Estimates for ideal, clean interfaces

Calculations on a NbAs2(10-1)/Mo2GaC(10-12) stack with ML-predicted r²SCAN+rVV10 yield an ideal work of separation (W_sep) of 2 J/m². With ML-predicted r²SCAN+rVV10, we obtain for a NbAs2(10-1)/La2BiO2(103) stack an ideal work of separation (W_sep) of 1 J/m². Calculations on a CrO2(100)/Co2B(110) stack with ML-predicted r²SCAN+rVV10 yield an ideal work of separation (W_sep) of 2.3 J/m². Calculations on Fd-3m LiZn(110) on I4/mmm Ba2ZnN2(001) with ML-predicted r²SCAN+rVV10 (remark: this method failed a lab check: work of separation) yield an ideal work of separation (W_sep) of 0.9 J/m². With ML-predicted r²SCAN+rVV10, we obtain for a Ba2Nb5O9(001)/ZnAl2Te4(100) stack (remark: this method failed a lab check: work of separation) an ideal work of separation (W_sep) of 0.7 J/m². Calculations on P4/nmm ZrS(001) on P-6m2 WN(10-10) with ML-predicted r²SCAN+rVV10 yield an ideal work of separation (W_sep) of 1.7 J/m². With ML-predicted r²SCAN+rVV10, we obtain for a ScCl3(0001)/Y6WO12(11-20) stack an ideal work of separation (W_sep) of 0.4 J/m². With ML-predicted r²SCAN+rVV10, we obtain for a Ba2HfS4(001)/SiC2N4(100) stack an ideal work of separation (W_sep) of 0.5 J/m².